* monoclinic In₃AsS₆(201) surface in P2₁/m: ML-r2SCAN+rVV10 VBM depth below vacuum 6.1 eV
* tetragonal CdAu₂O₄(110) surface in I4₁/amd: ML-r2SCAN+U VBM depth below vacuum 6.5 eV